Formula & Space group & Functional & Bulk resistivity at room temperature [μΩ-cm] \\
\hline
GeNb7Co4 & P-3m1, No. 164 & ML-r2SCAN meta-GGA & 138 \\